These calculated values have been blurred a little, so none is exact.

The table lists the approximate r²SCAN+rVV10 with HSE06 band edges conduction-band edge of BiTeBr above that of Sb2Te3 for the BiTeBr/Sb2Te3 vdW heterojunction (remark: unreliable, as it has next to no gap) as -0.3 eV.
Evaluating the conduction-band edge of BiOBr above that of Sb2Te2Se for the BiOBr/Sb2Te2Se vdW heterojunction with approximate r²SCAN+rVV10 with HSE06 band edges gives about -0.1 eV.
Property: conduction-band edge of In2Se3-oct above that of Cu2WS4; system: the In2Se3-oct/Cu2WS4 vdW heterojunction; approximate r²SCAN+rVV10 with HSE06 band edges value: -1.5 eV.
The short answer is that the approximate r²SCAN+rVV10 with HSE06 band edges conduction-band edge of GeSe above that of phosphorene for GeSe on phosphorene is about 1.02 eV.
We report the approximate r²SCAN+rVV10 with HSE06 band edges conduction-band edge of BiOCl above that of GeSe for the BiOCl/GeSe vdW heterojunction as -1.48 eV.
The predicted conduction-band edge of GaSe above that of Sb2Te2Se for the GaSe/Sb2Te2Se vdW heterojunction, using approximate r²SCAN+rVV10 with HSE06 band edges, is about 0.90 eV.
Here the conduction-band edge of PtTe2 above that of MoSeTe for the PtTe2/MoSeTe vdW heterojunction is given by approximate r²SCAN+rVV10 with HSE06 band edges as -0.9 eV.
System: the MoTeSe/WSeS vdW heterojunction; functional: approximate r²SCAN+rVV10 with HSE06 band edges; conduction-band edge of MoTeSe above that of WSeS: about -0.13 eV.
Estimated conduction-band edge of Bi2Te2S above that of MoSi2N4 for the Bi2Te2S/MoSi2N4 vdW heterojunction (approximate r²SCAN+rVV10 with HSE06 band edges): -1.72 eV.
Using approximate r²SCAN+rVV10 with HSE06 band edges, we find that the conduction-band edge of LaOCl above that of ZnPS3 for the LaOCl/ZnPS3 vdW heterojunction is about 0.9 eV.
In approximate r²SCAN+rVV10 with HSE06 band edges, the conduction-band edge of HfSe3 above that of phosphorene associated with HfSe3 on phosphorene is about -0.6 eV.
Our approximate r²SCAN+rVV10 with HSE06 band edges estimate of the conduction-band edge of GaS above that of BiTeBr for the GaS/BiTeBr vdW heterojunction is 1.73 eV.
With the approximate r²SCAN+rVV10 with HSE06 band edges functional, the conduction-band edge of SnS2 above that of GaS for SnS2 on GaS works out to -1.33 eV.
The entry for the SnS/MoSe2 vdW heterojunction records the approximate r²SCAN+rVV10 with HSE06 band edges conduction-band edge of SnS above that of MoSe2 as about 0.5 eV.
The approximate r²SCAN+rVV10 with HSE06 band edges functional places the conduction-band edge of HfNI above that of MoSe2 for the HfNI/MoSe2 vdW heterojunction at 0.41 eV.
Note that the approximate r²SCAN+rVV10 with HSE06 band edges conduction-band edge of ZnPS3 above that of ZrSSe for ZnPS3 on ZrSSe is about 1.67 eV.
The approximate r²SCAN+rVV10 with HSE06 band edges prediction for the conduction-band edge of PtTeS above that of GaSe of the PtTeS/GaSe vdW heterojunction is -1.8 eV.
